Surrogate-model predictions

| crystal | method | remark | work of separation [J/m²] |
|---|---|---|---|
| hexagonal C(0001) on top of cubic KCl(100) | ML-estimated r²SCAN+rVV10 | this method failed a lab check: work of separation | 0.26 |
| β′-TaRu(101) on top of CsCl-type PrHg(110) | ML-estimated r²SCAN+rVV10 | - | 2.82 |
| Ca(001)/rock salt-structured MgO(001) stack | ML-estimated r²SCAN+rVV10 | this method failed a lab check: a work of adhesion's change between two substrates | 0.3 |
| cubic Tl2PtCl6(110) on top of orthorhombic Sb2S3(100) | ML-estimated r²SCAN+rVV10 | - | 0.2 |
| Pbcn Mo2C(101) on Pmmn TaNi3(010) | ML-estimated r²SCAN+rVV10 | - | 4.57 |
| cubic ScSe(100) on top of C15 LuIr2(111) | ML-estimated r²SCAN+rVV10 | - | 2.67 |
| bcc W(110) on top of hexagonal Mo2GaC(10-10) | ML-estimated r²SCAN+rVV10 | - | 3.22 |
| tetragonal TaO2(110) on top of cubic SrZrO3(110) | ML-estimated r²SCAN+rVV10 | this method failed a lab check: work of separation | 1.36 |
| Fm-3m ZrC(100) on R3m MoS2(0001) | ML-estimated r²SCAN+rVV10 | this method failed a lab check: work of separation | 0.59 |
| Fm-3m Pd(100) on P21/m HfSe3(101) | ML-estimated r²SCAN+rVV10 | this method failed a lab check: work of separation | 2.04 |
| β-Mo2N(100) on top of tetragonal Ni2B(101) | ML-estimated r²SCAN+rVV10 | - | 3.72 |
| orthorhombic Ba2ZnSb2(110) on top of tetragonal CuGaSe2(101) | ML-estimated r²SCAN+rVV10 | - | 0.78 |